However they are worded, all statements below give machine-learned estimates of the named method's results, not calculations or measurements. Some random noise has been added.

What does surrogate r²SCAN give for the segregation energy (negative when the best interface site is more stable than a site inside the semiconductor) of tungsten at an interstitial site at the junction of Mg and Si (111) (remark: an idealized interface)? about -1.2 eV.
System: the AsGa2V cluster in diamond-cubic Ge (Fd-3m, #227) (remark: all defects neutral); functional: surrogate HSE; total cluster binding energy: about 2.97 eV.
For the (Ag_Ga + Fe_i) complex in wurtzite gallium(III) nitride (P6_3mc, #186), surrogate HSE gives the binding energy of the complex for neutral pair from neutral constituents (isolated defects minus complex) as about 4.01 eV.
The surrogate HSE data give the E_bind (positive means attraction) for neutral pair from neutral constituents for a Ni substitutional on Ca adjacent to a Co interstitial (Ni_{Ca}–Co_{i}) in cubic CaF2 as about 3.2 eV.
The binding energy (positive if they attract) (between neutral defects) obtained with surrogate HSE for N_i–V_Ce in fluorite ceria is 3.0 eV.
The segregation energy (best interface site versus semiconductor bulk, negative values favour pile-up) for one selenium atom in place of a host Ge atom at the interface of Ge (001) with an overlayer of TiAl2 (remark: an idealized interface), according to surrogate r²SCAN, is about -2.3 eV.
Turning to Hf on Ge's site next to interstitial H in diamond-cubic Ge (Fd-3m), the surrogate HSE binding energy (positive if they attract) (between neutral defects) amounts to 1.8 eV.
The surrogate HSE binding energy of the complex (> 0 is attractive) for neutral pair from neutral constituents for the Y–Ni complex (Y$_{\mathrm{Sn}}$–Ni$_{\mathrm{Sn}}$) in rutile tin(IV) oxide is 0.1 eV.
The value we adopt for the surrogate HSE association energy (neutral defects, positive = bound) of the C_i-Cd_Si associate in zincblende Si0.5Ge0.5 (alloy in an ordered configuration) is about 0.5 eV.
The surrogate r²SCAN number for the work of separation after relaxation of the Ta (110)/δ-MoN-structured MoN (10-10) boundary decorated with silicon impurities at 1.2e15 cm⁻² (remark: not checked against measurements) is about 2.00 J/m2.
In the surrogate HSE description of As-site Bi neighboring B-site La in zinc-blende BAs, the E_b (neutral pair from neutral constituents, positive = bound) is 0.3 eV.
